Compound  Symmetry  Case  Functional  ΔE for site exchange of a nearby atom pair [eV]
ordered Mg₀.₂₅Zn₀.₇₅Pt  I4/mmm, tetragonal  single Pt ↔ Zn site swap, charge: 0  ML-DFT (r2SCAN)  1.25
ScTe₂  C2/m, monoclinic  single Sc ↔ Te site swap, charge: 0  ML-r2SCAN+rVV10  3.71
AgPSe₃  P4₂/mnm, tetragonal  single P ↔ Se site swap, charge: 0  ML-DFT (r2SCAN)  2.27
CaAl₂As₂  P6₃/mmc, hexagonal  single Al ↔ As site swap, charge: 0  ML-DFT (r2SCAN)  3.80
Fe₇AuB₇  Cmcm, orthorhombic  single Fe ↔ B site swap, charge: 0  ML-DFT (r2SCAN)  2.21
LaZrNi2P2  P-3m1  La and Zr on each other's sites, charge: 0  ML-DFT (r2SCAN)  1.29
Sc₂Ge₂Te₅  R3m, rhombohedral  single Sc ↔ Ge site swap, charge: 0  ML-r2SCAN+rVV10  -0.05
Ir2GeSi  P21/m  Ge and Si on each other's sites, charge: 0  ML-DFT (r2SCAN)  0.05